According to ML-r²SCAN, Ca and Ti on each other's sites in Ca6TiO8 [Fm-3m] (charge: 0) has a swap energy ΔE_swap for two nearby atoms of 2.10 eV.
According to ML-r²SCAN, one molybdenum and one osmium atom with their lattice sites swapped in Li-Mo-Os-Ir compound LiMoOsIr [F-43m] (charge: 0) has a swap energy ΔE_swap for two nearby atoms of 0.15 eV.
According to ML-r²SCAN, one yttrium and one germanium atom with their lattice sites swapped in GeSi2Y [P2_1/m] (charge: 0) has a swap energy ΔE_swap for two nearby atoms of 2.93 eV.
According to ML-r²SCAN, one oxygen and one cesium atom with their lattice sites swapped in ordered Cs0.5Rb0.5Ta1.5Nb1.5O8 [P2_1/m] (charge: 0) has a swap energy ΔE_swap for two nearby atoms of 5.18 eV.
According to ML-r²SCAN, one fluorine and one oxygen atom with their lattice sites swapped in FGaO [P4/nmm] (charge: 0) has a swap energy ΔE_swap for two nearby atoms of 0.91 eV.
According to ML-r²SCAN, one lanthanum and one nickel atom with their lattice sites swapped in La-Ni-Ga compound La3NiGa5 [P-62m] (charge: 0) has a swap energy ΔE_swap for two nearby atoms of 2.80 eV.
At the ML-r²SCAN level, one strontium and one ruthenium atom with their lattice sites swapped in SrRuO3 (monostrontium ruthenate) [P-1] (charge: 0) shows a swap energy ΔE_swap for two nearby atoms of 4.18 eV.
At the ML-r²SCAN level, Co and Zr on each other's sites in Zr3Co3SiP2 [P41212] (charge: 0) shows a swap energy ΔE_swap for two nearby atoms of 3.39 eV.
According to ML-r²SCAN, one selenium and one tantalum atom with their lattice sites swapped in Ta6Se (tantalum selenide) [P-1] (charge: 0) has a swap energy ΔE_swap for two nearby atoms of 2.17 eV.
According to ML-r²SCAN, one iron and one aluminum atom with their lattice sites swapped in Mn12AlFe4B3 (manganese aluminum iron boride) [I4/m] (charge: 0) has a swap energy ΔE_swap for two nearby atoms of 0.24 eV.
At the ML-r²SCAN level, Lu and Zr on each other's sites in LuMg3ZrV3O14 [Cmc21] (charge: 0) shows a swap energy ΔE_swap for two nearby atoms of 0.73 eV.
According to ML-r²SCAN, one silicon and one iridium atom with their lattice sites swapped in Ir2Si9 (iridium silicide) [P2_1/c] (charge: 0) has a swap energy ΔE_swap for two nearby atoms of 2.40 eV.
According to ML-r²SCAN, one silicon and one carbon atom with their lattice sites swapped in C2InSc4Si [P-6m2] (charge: 0) has a swap energy ΔE_swap for two nearby atoms of 1.91 eV.
At the ML-r2SCAN+U level, one arsenic and one antimony atom with their lattice sites swapped in AsCoO6Sb [P-31c] (charge: 0) shows a swap energy ΔE_swap for two nearby atoms of 0.20 eV.
At the ML-r²SCAN level, one molybdenum and one hafnium atom with their lattice sites swapped in Hf13Mo3N16 (hafnium molybdenum nitride) [Cmmm] (charge: 0) shows a swap energy ΔE_swap for two nearby atoms of 0.25 eV.
According to ML-r2SCAN+U, Al and Li on each other's sites in Li2AlF5 [C2/c] (charge: 0) has a swap energy ΔE_swap for two nearby atoms of 2.18 eV.
At the ML-r2SCAN+rVV10 level, C and O on each other's sites in C7H5FO2 [P21/c] (charge: 0) shows a swap energy ΔE_swap for two nearby atoms of 3.04 eV.
At the ML-r²SCAN level, one niobium and one gadolinium atom with their lattice sites swapped in GdMg2Nb2O13V2 [P312] (charge: 0) shows a swap energy ΔE_swap for two nearby atoms of 2.05 eV.
According to ML-r²SCAN, one gallium and one rhodium atom with their lattice sites swapped in Co-Rh-Ga compound CoRh3Ga4 [P4/mmm] (charge: 0) has a swap energy ΔE_swap for two nearby atoms of 2.06 eV.
According to ML-r²SCAN, Co and Lu on each other's sites in Lu14Th7Sc2Co49 [Pbam] (charge: 0) has a swap energy ΔE_swap for two nearby atoms of 1.72 eV.
According to ML-r²SCAN, one oxygen and one iron atom with their lattice sites swapped in FeO (ferrous oxide) [P-6m2] (charge: 0) has a swap energy ΔE_swap for two nearby atoms of 4.81 eV.
According to ML-r²SCAN, one calcium and one zinc atom with their lattice sites swapped in CaZn4P2 (calcium zinc phosphide) [P4_2/mnm] (charge: 0) has a swap energy ΔE_swap for two nearby atoms of 2.47 eV.
According to ML-r²SCAN, one gold and one palladium atom with their lattice sites swapped in Pd-Cu-Au-In compound PdCuAuIn [Pmmm] (charge: 0) has a swap energy ΔE_swap for two nearby atoms of 0.09 eV.
At the ML-r²SCAN level, one copper and one germanium atom with their lattice sites swapped in LaCu2Ge2 (lanthanum copper germanide) [I4/mmm] (charge: 0) shows a swap energy ΔE_swap for two nearby atoms of 1.38 eV.